Predictions of a model fitted to DFT for known or invented materials.

When GaN/In0.1875Al0.125Ga0.6875N on GaN(0001) is calculated with ML-HSE06 + SOC (remark: this method failed a lab check), the barrier height for electrons going from GaN to In0.1875Al0.125Ga0.6875N is -0.38 eV. We ran ML-r²SCAN on Zn8Te7S in F-43m (at 300 K) and found that its lattice thermal conductivity κl in the absence of isotopic disorder is 10.6 W m-1 K-1. When BaLa5V7In6Re(1-10) in P1 is calculated with ML-r²SCAN, the surface formation energy is 0.97 J m-2. When Al0.4375Ga0.5625Sb/GaSb on AlAs0.25Sb0.75(001) is calculated with ML-HSE06 + SOC (remark: this method failed a lab check), the barrier height for electrons going from Al0.4375Ga0.5625Sb to GaSb is -0.26 eV. When Mg4MnCdSe6 in P1 is calculated with ML-r²SCAN, the low-frequency dielectric constant is 7.4. When amorphous Te88Pb12 oxide is calculated with ML-r2SCAN+rVV10 (remark: a learned potential made the glass), the E is 40.4 GPa. When amorphous Ge24As10Si66 is calculated with ML-r2SCAN+D3 (remark: a learned potential made the glass), the formation energy E_f is -0.38 eV/atom. When LaHfSbO6 in C2/m is calculated with ML-r2SCAN+rVV10, the electron effective mass is 0.70 m_e. We ran ML-HSE06 + SOC on the interface of InGaSb (In fraction 0.125) with In0.1875Al0.8125As0.5625Sb0.4375, strained to ZnTe (001) (remark: this method failed a lab check) and found that its barrier height for electrons going from In0.125Ga0.875Sb to In0.1875Al0.8125As0.5625Sb0.4375 is 0.28 eV. We ran ML-r²SCAN on Ca2YSbO6 in P21/c and found that its mh* is 4.5 m_e. We ran ML-HSE06 + SOC on the interface of GeSn (Sn fraction 0.125) with Hg0.25Zn0.75S0.5Te0.5, strained to Ge0.9Sn0.1 (001) (remark: this method failed a lab check) and found that its barrier height for electrons going from Ge0.875Sn0.125 to Hg0.25Zn0.75S0.5Te0.5 is 0.24 eV. We ran ML-r2SCAN+rVV10 on InBi3Rh in Pmma and found that its predicted bandgap is 0.00 eV. When TiMn in P4/nmm is calculated with ML-r2SCAN, quasi-harmonic to first order, the αV/3 at room temperature (r2SCAN) is 11.1 ppm/K. When the point defect C(O) in gittinsite (CaZrSi2O7) is calculated with ML-DD-RSH-CAM (remark: further charges may be stable), the transition level ε(0/-) measured from the VBM is 4.88 eV. When Si0.35Mg0.34Al0.25Ti0.06O0.99N0.37 glass is calculated with an ML model of a learned potential, the mass per unit volume is 2.84 g/cc. We ran ML-r2SCAN+rVV10 on Ti2TaTe6 in C2/m and found that its G-modulus is 20.7 GPa.